Machine-learning estimates, not calculations

compound & functional & work of separation [J/m²] \\
\hline
hexagonal Sc$_{5}$Ge$_{3}$ (10$\bar{1}$0) on top of tetragonal Ta$_{2}$Si (101) & ML-r²SCAN+rVV10 & 3.76 \\
cubic LuPd (111) on top of fcc Ag (100) & ML-r²SCAN+rVV10 & 2.34 \\